Estimates for ideal, clean interfaces

At the surrogate r2SCAN+rVV10 level, a film of Y5Ge3(10-10) on WTe2(001) shows a work of separation of 1.47 J/m^2.

According to surrogate r2SCAN+rVV10, a film of Zr(10-10) on CuTe(001) has a work of separation of 2.1 J/m^2.

According to surrogate r2SCAN+rVV10, a film of Ni3S2(10-11) on Tm(10-10) has a work of separation of 3.42 J/m^2.

At the surrogate r2SCAN+rVV10 level, a film of Ga2AsP(100) [zincblende (110)] on OsSb2(110) shows a work of separation of 0.82 J/m^2.

At the surrogate r2SCAN+rVV10 level, a film of Li(110) on Rh2P(100) shows a work of separation of 3.08 J/m^2.

According to surrogate r2SCAN+rVV10, Pm-3m SrMg(110) on R-3m RbSmO2(0001) (remark: this method failed a lab check: work of separation) has a work of separation of 0.15 J/m^2.

At the surrogate r2SCAN+rVV10 level, Fm-3m Au(100) on R-3m KErS2(0001) (remark: this method failed a lab check: work of separation) shows a work of separation of 0.42 J/m^2.

At the surrogate r2SCAN+rVV10 level, Y(0001) on WB(110) (α-MoB structure) (remark: this method has passed no lab check, and failed one on pairs that react) shows a work of separation of 3.57 J/m^2.

At the surrogate r2SCAN+rVV10 level, a film of Pm(0001) on SrCaSi(001) (remark: this method failed a lab check: work of separation) shows a work of separation of 1.43 J/m^2.

At the surrogate r2SCAN+rVV10 level, a film of LaGa2(0001) on CoSi2(110) shows a work of separation of 3.03 J/m^2.

At the surrogate r2SCAN+rVV10 level, I4/mcm Zr2Ni(211) on Pm-3m CoGa(111) shows a work of separation of 4.89 J/m^2.

According to surrogate r2SCAN+rVV10, Al-terminated 312 MAX-type Ti3AlC2(0001) with a Na(110) overlayer (remark: this method has passed no lab check, and failed one on pairs that react) has a work of separation of 1.04 J/m^2.

At the surrogate r2SCAN+rVV10 level, Pm-3m ThRh3(111) on P4/mmm TiAl(101) shows a work of separation of 4.37 J/m^2.

At the surrogate r2SCAN+rVV10 level, a film of Rh(111) on LiNbO2(0001) (remark: this method failed a lab check: work of separation) shows a work of separation of 1.24 J/m^2.

According to surrogate r2SCAN+rVV10, a film of Cu2SiSe3(010) on LaGaO3(100) has a work of separation of 1.5 J/m^2.

According to surrogate r2SCAN+rVV10, a film of SrHg(110) on PbS(100) (remark: this method failed a lab check: work of separation) has a work of separation of 1.06 J/m^2.

At the surrogate r2SCAN+rVV10 level, a film of ThIr5(0001) on TbMg(110) shows a work of separation of 4.33 J/m^2.

According to surrogate r2SCAN+rVV10, a film of Co2MnSi(111) on GaAs(111)A (remark: this method failed a lab check: work of separation) has a work of separation of 2.69 J/m^2.

At the surrogate r2SCAN+rVV10 level, fluorite-type SrF2(110) with a Co(0001) overlayer (remark: this method failed a lab check: a work of adhesion's change between two substrates) shows a work of separation of 0.45 J/m^2.

At the surrogate r2SCAN+rVV10 level, Ni(111) on SrHfO3(001) (orthorhombic perovskite structure) (remark: this method failed a lab check: a work of adhesion's change between two substrates) shows a work of separation of 1.55 J/m^2.

According to surrogate r2SCAN+rVV10, a film of TbTe(100) on TiB(001) has a work of separation of 1.95 J/m^2.

At the surrogate r2SCAN+rVV10 level, Pb(111) on CdF2(111) (fluorite structure) (remark: this method failed a lab check: a work of adhesion's change between two substrates) shows a work of separation of 0.57 J/m^2.

At the surrogate r2SCAN+rVV10 level, TiAl(101) on B2O3(01−11) (trigonal boria structure) (remark: this method failed a lab check: a work of adhesion's change between two substrates) shows a work of separation of 0.62 J/m^2.

At the surrogate r2SCAN+rVV10 level, a film of Dy(0001) on Ti2C(110) shows a work of separation of 3.46 J/m^2.

According to surrogate r2SCAN+rVV10, a film of LaGa2(10-12) on Fe(110) has a work of separation of 2.58 J/m^2.

According to surrogate r2SCAN+rVV10, a film of Ho(10-11) on ZrH2(112) has a work of separation of 2.39 J/m^2.

According to surrogate r2SCAN+rVV10, a film of TiAlN2(001) [rock salt (100)] on SrHfO3(101) (remark: this method failed a lab check: work of separation) has a work of separation of 2.91 J/m^2.

At the surrogate r2SCAN+rVV10 level, a film of YRh2(111) on Ti3AlC2(0001) shows a work of separation of 3.81 J/m^2.

According to surrogate r2SCAN+rVV10, Fm-3m TaN(100) on Pm-3m TbMg(100) has a work of separation of 2.54 J/m^2.

According to surrogate r2SCAN+rVV10, Pm-3m YMg(110) on Fm-3m HoS(100) has a work of separation of 1.34 J/m^2.

At the surrogate r2SCAN+rVV10 level, a film of CsAuCl3(112) on cubic ZrO2(110) shows a work of separation of 0.44 J/m^2.

At the surrogate r2SCAN+rVV10 level, a film of Nb2AlC(10-10) on SnO2(110) (remark: this method failed a lab check: work of separation) shows a work of separation of 2.07 J/m^2.